Predictions of a model fitted to DFT for possibly hypothetical materials (not calculations)

We ran ML-r2SCAN on rhombohedral Fe15Ni17 in R-3m and found that its r.m.s. Fermi speed is 4.00 ×10⁵ m/s.